A fitted model's guesses for real and hypothetical materials.

Ca4YFe3O12 (No. 12)
functional: ML-r2SCAN
heat of formation: -2.52 eV per atom